Machine-learning estimates, not calculations

- ZrSiO4 (space group No. 141), lithium–carbon defect pair (Li_{Zr}–C_{Si}): ML-estimated hybrid DFT (HSE06) (remark: shallow levels aren't counted) (+/2+) CTL above the VBM 0.17 eV
- GeO2 (space group P3121), Pd migration by the interstitial mechanism, α-quartz, charge +1: estimated DFT (r2SCAN) migration barrier 0.38 eV
- diamond-cubic Ge (space group No. 227), vacancy-assisted diffusion of substitutional ruthenium on germanium sites, net charge 0: surrogate DFT (r2SCAN) migration barrier 1.51 eV
- rhombohedral LaAlO3 (space group No. 167), molybdenum diffusing interstitially, net charge 0: estimated DFT (r2SCAN) migration barrier 1.39 eV
- HfO2 (space group No. 29), beryllium–titanium defect pair (Be_{i}–Ti_{Hf}): ML-hybrid DFT (HSE06) (remark: shallow levels aren't counted) (2-/-) CTL above the VBM 5.16 eV
- GaN (space group P63mc), Cu migration by the vacancy mechanism, wurtzite, on Ga's site, paired with a vacancy of Ga, charge -4: ML-hybrid DFT (HSE06) migration barrier 2.11 eV
- β-Ga2O3 (space group C2/m), S on O's site next to interstitial F: surrogate hybrid DFT (HSE06) (remark: shallow levels aren't counted) (+/3+) CTL above the VBM 1.39 eV
- C (space group No. 227), platinum–beryllium defect pair (Pt_{C}–Be_{C}): ML-hybrid DFT (HSE06) pairing energy (> 0 is attractive) for Be_{C}[-] + Pt_{C}[+] → (Be_{C}-Pt_{C})[0] 5.66 eV
- HfZrO4 (space group Pc), Cu on Zr's site next to La on Hf's site, an ordered alloy: ML-hybrid DFT (HSE06) pairing energy (> 0 is attractive) for Cu_{Zr}[3-] + La_{Hf}[-] → (Cu_{Zr}-La_{Hf})[4-] -0.06 eV
- zinc-blende ZnSe (space group No. 216), vacancy-assisted diffusion of substitutional iodine on selenium sites, singly negative: ML-DFT (r2SCAN) migration barrier 2.59 eV
- zinc-blende GaAs, complex formed by a vanadium interstitial and a native arsenic interstitial: ML-predicted hybrid DFT (HSE06) (remark: shallow levels aren't counted) (0/+) CTL above the VBM 0.66 eV
- h-BN (space group No. 194), chromium–vacancy defect pair (Cr_{i}–Va_{N}): ML-predicted hybrid DFT (HSE06) pairing energy (> 0 is attractive) for Va_{N}[0] + Cr_{i}[0] → (Va_{N}-Cr_{i})[0] 4.11 eV